# Machine-learning estimates for known or invented materials

| crystal | symmetry | case | functional | remark | result |
|---|---|---|---|---|---|
| La5Si3/AlN(0001) stack | - | - | ML-r²SCAN | - | interface energy per unit area 1.5 J/m² |
| Mg2GeS4 | Pnma | Mg on Ge's site, in the growth that favours it most | ML-r²SCAN with HSE06 band edges | further charges may be stable | energy of defect formation with the Fermi level at the gap centre 1.7 eV |
| amorphous Hf51N30Zn19 oxide | - | - | ML-r²SCAN+rVV10 | a learned potential made the glass | volumetric mass density 7.4 g/cm^3 |
| zirconium titanium selenide ZrTiSe | P4/nmm | - | ML-r²SCAN | - | free-carrier plasma frequency 3.0 eV |